Estimated by a model fitted to DFT

Calculations on Nb2GaC(0001) grown on HfTe5(021) with ML-predicted r2SCAN+rVV10 yield a work of separation W_sep of 2.42 J/m².
With ML-predicted r2SCAN+rVV10, we obtain for Sb2O3(100) covered by Al3Sc(111) (remark: this method failed a lab check: a work of adhesion's change between two substrates) a work of separation W_sep of 0.48 J/m².
Calculations on AlN(10-10) grown on MnPS3(001) with ML-predicted r2SCAN+rVV10 yield a work of separation W_sep of 0.61 J/m².
With ML-predicted r2SCAN+rVV10, we obtain for Nb(110) grown on NbB(111) a work of separation W_sep of 4.77 J/m².